Crystal; Symmetry; Case; Functional; Formation energy [eV]
CdNd₂Mn₂O₇; I4/mmm; neutral missing O atom (v_O), O-rich; ML-r²SCAN+U; 3.44
CsNa₂TlHfO₄; Ima2; neutral missing O atom (v_O), O-rich; ML-r²SCAN+rVV10; 5.28
C₃H₂O₄; P4₁2₁2; neutral missing H atom (v_H), H-rich; ML-DFT (r2SCAN); 2.47
KSrCa₆SiS₇; P4̄2m; neutral missing S atom (v_S), S-rich; ML-DFT (r2SCAN); 5.09
Ag₂CdSiTe₃Se; Cm; neutral missing Te atom (v_Te), Te-rich; ML-r²SCAN+rVV10; 1.74
Hf₄GeN₆; Cmcm; neutral missing N atom (v_N), N-rich; ML-DFT (r2SCAN); 2.56
CoZn₃; I4̄3m; neutral missing Co atom (v_Co), Co-rich; ML-r²SCAN+rVV10; 0.59
Cs2MgSiTe4; I-4; neutral Cs vacancy, Cs-rich; ML-r²SCAN+rVV10; 3.47
LaLuSc₂O₆; Pmc2₁; neutral missing O atom (v_O), O-rich; ML-DFT (r2SCAN); 6.93
Rb₂Se₂O₇; C2/c; neutral missing O atom (v_O), O-rich; ML-DFT (r2SCAN); 0.78
Y₃ScIn₃Sn₂; P6̄2m; neutral missing In atom (v_In), In-rich; ML-DFT (r2SCAN); 1.08
AsSe₂; C2/m; neutral missing As atom (v_As), As-rich; ML-r²SCAN+rVV10; 1.43
lanthanum scandate; P6₃cm; neutral missing Sc atom (v_Sc), Sc-rich; ML-DFT (r2SCAN); 12.75
HoScS₃; Pnma; neutral missing Sc atom (v_Sc), Sc-rich; ML-DFT (r2SCAN); 8.33
Ag2HgGeS4; Pmn21; neutral Hg vacancy, Hg-rich; ML-DFT (r2SCAN); 1.69
La₂SiGeIr₂; P2₁3; neutral missing La atom (v_La), La-rich; ML-DFT (r2SCAN); 4.39
lanthanum cobaltite; Pnma; neutral missing O atom (v_O), O-rich; ML-r²SCAN+U; 2.95
YMn₂CAs; Cmcm; neutral missing Mn atom (v_Mn), Mn-rich; ML-DFT (r2SCAN); 1.49
Na₂Ba₃MgAs₂S₂; P3̄m1; neutral missing S atom (v_S), S-rich; ML-DFT (r2SCAN); 5.22
LaTa₃O₉; P2₁/m; neutral missing O atom (v_O), O-rich; ML-DFT (r2SCAN); 5.99
Ba₂Ti₆O₁₃; C2/m; neutral missing O atom (v_O), O-rich; ML-r²SCAN+U; 5.89
Ba₂Er₂O₅; Ima2; neutral missing O atom (v_O), O-rich; ML-DFT (r2SCAN); 6.22
Cs₄VSe₄; P4̄2₁c; neutral missing Se atom (Va_Se), Se-rich; ML-DFT (r2SCAN); 3.28
Ca₃MnO₄; R3̄m; neutral missing O atom (v_O), O-rich; ML-DFT (r2SCAN); 6.58
ScHfAl; I4mm; neutral missing Sc atom (v_Sc), Sc-rich; ML-DFT (r2SCAN); 2.06
HfPtPdCu; Pmmm; neutral missing Pt atom (v_Pt), Pt-rich; ML-DFT (r2SCAN); 2.73
MgZnSe₂; I4̄2d; neutral missing Se atom (v_Se), Se-rich; ML-r²SCAN+rVV10; 4.16
Al2GaSb2As; Cm; neutral As vacancy, As-rich; ML-DFT (r2SCAN); 3.90
Mg₂ZnIn₂S₅; Cm; neutral missing In atom (v_In), In-rich; ML-DFT (r2SCAN); 1.63
Mn₄Ga₁₈Ge₆Ru₉; Pnma; neutral missing Ge atom (v_Ge), Ge-rich; ML-DFT (r2SCAN); 0.91
WSe2; P63/mmc; neutral W vacancy, W-rich; ML-r²SCAN+rVV10; 5.42
Cu₂CdGeTe₂Se₂; C2; neutral missing Te atom (v_Te), Te-rich; ML-DFT (r2SCAN); 1.76